At the ML-HSE06 on a learned potential's paths level, Sc vacancy diffusion in ScN [Fm-3m] (ion charge: 3, path: the easiest) shows an activation barrier for hopping of 3.2 eV.